Formula & Symmetry & Method & Spin-splitting coefficient α for conduction electrons [eV Å] \\
\hline
P2NO2F15 & C2 & ML-r2SCAN + spin-orbit coupling & 0.0228 \\
Cs$_{6}$Zn$_{3}$Sn$_{3}$Te$_{16}$Se$_{8}$ & P2/c & ML-r2SCAN + spin-orbit coupling & 0.0000 \\
Li2Cu2SnS4 & Ibam & ML-r2SCAN + spin-orbit coupling & 0.0000 \\
GaSeI & Pnnm & ML-r2SCAN + spin-orbit coupling & 0.0000 \\
Cd$_{5}$S$_{4}$(SH)$_{2}$ & P$\bar{3}$m1 & ML-r2SCAN + spin-orbit coupling & 0.0000 \\
Tl$_{2}$NaInF$_{6}$ & Fm$\bar{3}$m & ML-r2SCAN + spin-orbit coupling & 0.0000 \\
Ca$_{2}$Pt$_{3}$O$_{8}$ & R$\bar{3}$m & ML-r2SCAN + spin-orbit coupling & 0.0000 \\
CsAgAlF$_{6}$ & Imma & ML-r2SCAN + spin-orbit coupling & 0.0000 \\
C$_{4}$H$_{6}$B$_{12}$Cs$_{2}$I$_{12}$N$_{2}$ & C2/m & ML-r2SCAN + spin-orbit coupling & 0.0000 \\
Rb$_{8}$Si$_{8}$H$_{8}$Se$_{3}$S$_{21}$ & C2/m & ML-r2SCAN + spin-orbit coupling & 0.0000 \\
Ba$_{4}$SrZrTa$_{2}$P$_{2}$O$_{17}$ & C2/m & ML-r2SCAN + spin-orbit coupling & 0.0000 \\
Cs2SrPa2O7 & Pmma & ML-r2SCAN + spin-orbit coupling & 0.0000 \\
Sr$_{5}$Al$_{2}$Sn$_{2}$N$_{8}$ & Pbcn & ML-r2SCAN + spin-orbit coupling & 0.0000 \\
Al2GeO5 & Pnnm & ML-r2SCAN + spin-orbit coupling & 0.0000 \\
NaTlZrF$_{6}$ & C222$_{1}$ & ML-r2SCAN + spin-orbit coupling & 0.1881 \\
AuSbS & Pnma & ML-r2SCAN + spin-orbit coupling & 0.0000 \\